Estimates, from a fitted model

Columns: ML-estimated ΔH_f [eV/at.]; ML-estimated maximum zone-centre phonon frequency [cm⁻¹]; ML-estimated volume per atom [Å³ per atom]; ML-estimated Young's modulus [gigapascals]
Zn₃Er₃As₅ is -0.95, 240, 21.8, 100
PtRuO₄ is -0.86, 740, 10.65, 240
Cu₂KO₂ is -1.07, 620, 14.81, 54
cubic Cd₂TiO₄ (Fd3̄m) is -2.19, 710, 12.58, 120
CoTl₄Br₆ is -0.83, 170, 31.8, 20
CsSn3AuBr16 is -0.82, 270, 35.6, 13
NbCa₃Cl₅Br₆ is -1.99, 350, 30.0, 22
InH₃ is 0.33, 2200, 14.14, 29
Au₂S₃ is 0.00, 410, 21.8, 37
NaHCl2 is -1.42, 1400, 21.2, 20
MgMn₅As is -0.23, 330, 14.56, 140
AlOBr is -2.54, 850, 18.42, 66
GdNaCO₃F₂ is -2.93, 1400, 11.92, 90
ScNbS4 is -1.48, 410, 20.9, 68
GeCl2 is -0.91, 310, 26.0, 23
Cs₀.₀₁Mn₀.₉₉F₂ is -2.97, 480, 13.25, 78
monoclinic Co₂F₅ (C2/c) is -2.17, 590, 12.03, 76
monoclinic Al₃O₅ (P2/c) is -3.44, 790, 8.58, 410
BiErAs₂ is -0.72, 200, 24.0, 71
Ir₃Y₂SrO₁₀ is -2.16, 700, 12.14, 180
Mo3N4 is -0.44, 760, 10.25, 390
MnC₆ is 0.19, 1500, 9.09, 290
Ag2BrCs2ErO3 is -1.84, 550, 24.2, 39
NaSb3O8 is -1.68, 850, 11.50, 200